Output of a DFT surrogate:

compound & space group & case & method & remark & result \\
\hline
Al2MgI8 & C2/m & - & ML-r2SCAN+rVV10 shifted to the HSE06 gap & - & onset of direct absorption at 10 per μm 4.59 eV \\
non-crystalline In28Ti5.8La5O61.2 & - & - & ML-r2SCAN with HSE06's shift & a learned potential made the glass; this method failed a lab check & refractive index at 633 nm 2.122 \\
BaZrSeO6 & C2/c & - & ML-r2SCAN & - & electron polaron mass 1.93 m_e \\
CuPtIr6 & P4/mmm & - & ML-r2SCAN & - & cohesive energy with spin-orbit coupling 5.86 eV/atom \\
Sc5AgZn4 & P4/mmm & - & ML-r2SCAN & - & interband ε2 (1.5 eV) 18.1 \\
SrNiIrFe2 & I-4m2 & - & ML-r2SCAN & - & permittivity at 633 nm (ε2) 22.4 \\
Ba3Ca2Ta10As10 & Cm & - & ML-r2SCAN & - & daylight through a 10 nm film 32.8 % \\
silver zirconium phosphate & R-3c & - & ML-r2SCAN shifted to the HSE06 gap & - & Abbe number 49.4 \\
LaAu5Sr & I-4m2 & - & ML-r2SCAN & - & elastic constant (C66) 20.5 GPa \\
Co3Cu3Sb2Mo3O17 & P-1 & - & ML-r2SCAN+U & - & birefringence at 589 nm 0.27 \\
Ag2Pt3CuSn4 & R3 & - & ML-r2SCAN & - & daylight through a 10 nm film 22.0 % \\
Sb2S3 & R-3m & - & ML-r2SCAN+rVV10 & - & electron mass (in the ab plane) 0.177 m_e \\
SrSiFeTiO6 & R3 & at 300 K & ML-r2SCAN+U & - & isochoric heat capacity 2.72 MJ/(m³ K) \\
NaBiZrS4 & Imma & - & ML-r2SCAN & - & strongest infrared line 140 cm-1 \\
Sn3O2F2(100) & Cmc21 & - & ML-r2SCAN & - & tensile surface stress averaged over directions -0.02 N/m \\
Zr2Pt & P-62m & - & ML-r2SCAN & - & sunlight absorbed by an opaque piece 39.7 % \\